Estimates from a network trained on simulations (not calculations)

ML-r²SCAN with HSE06 band edges predicts that a silicon dopant on a gallium site (SiGa) in Ga$_{7}$AlP$_{8}$ (F$\bar{4}$3m) (remark: further charges may be stable) has a donor ionization energy (+1/0) of 0.1 eV.
ML-r²SCAN gives a neutral carbon vacancy (VC) in Ti$_{5}$C$_{2}$ (C2/c) a total magnetic moment change ΔM upon vacancy formation of 0.00 μ_B.